Compound; Space group; Functional; Mean linear thermal expansion at 300 K by r2SCAN [10⁻⁶/K]
tetragonal PuGeSn2; P4/mmm; ML-r2SCAN, quasi-harmonic to first order; 18